Throughout this document, values are a machine-learned model's estimates of what the named functional would produce, not calculations or measurements. Some random noise has been added.

The predicted bulk-to-interface segregation energy for substitutional Sn at the Dy₀.₉Si₀.₁O₁.₅₅/SiGe(001) interface (remark: an idealized interface; a learned potential made the glass), using ML-predicted r²SCAN, is 0.04 eV.
ML-predicted r²SCAN | Sb at a site normally held by Si at the buried interface of ZrVSi-covered Si(001) (remark: an idealized interface) | segregation energy (dopant energy at the best interface site minus that inside the semiconductor) | -0.6 eV
For the Mo₂N/Ge(001) heterointerface hosting an extra Pd atom between lattice sites (remark: an idealized interface), the solute segregation energy (energy with the dopant at its preferred interface site less that with it in the semiconductor) expected from ML-predicted r²SCAN is -0.7 eV.
Our ML-predicted r²SCAN estimate of the segregation energy for the Sc₀.₉Al₀.₁O₁.₅/Si(001) heterointerface hosting substitutional Sn (remark: an idealized interface; a learned potential made the glass) is 0.0 eV.
